Within ML-r2SCAN+rVV10, Sc₃Se₄ (R3̄m) is found to have a formation energy of -1.89 eV per atom. Cu₂MnY₃Se₈ (R3̄m) was studied in ML-r2SCAN meta-GGA, where its formation energy equals -1.35 eV per atom. Within ML-r2SCAN meta-GGA, HfMn₄S₈ (R3̄m) is found to have a formation energy of -1.05 eV per atom. Y6Ta4SiC (C2/m) was studied in ML-r2SCAN meta-GGA, where its formation energy equals -0.19 eV per atom. Ni₂FeSb (Fm3̄m) was studied in ML-r2SCAN meta-GGA, where its formation energy equals 0.02 eV per atom. Within ML-r2SCAN meta-GGA, Zn2Mn3IrSn4 (P-4m2) is found to have a formation energy of -0.07 eV per atom. Within ML-r2SCAN meta-GGA, CaFe₆Si₆ (Immm) is found to have a formation energy of -0.30 eV per atom. Within ML-r2SCAN+rVV10, RhPTe3 (R-3) is found to have a formation energy of -0.16 eV per atom.